Learned estimates of DFT results for real and hypothetical materials (not first-principles results)

[an ML model of the study of a defect (r2SCAN+rVV10, against HSE06's band edges, with one trapped carrier's self-interaction removed)] rhombohedral CdInPSe [R3m], Y substituting for Cd (Y_Cd) (remark: further charges may be stable): defect's formation energy in mid-gap, under the growth that favours it = 1.0 eV